Calculated results with some random noise added

Q: What does approximate HSE give for a Cuᵢ center in m-hafnium oxide?
A: The charge-state transition level (-1/+1) referenced to the VBM is 4.79 eV.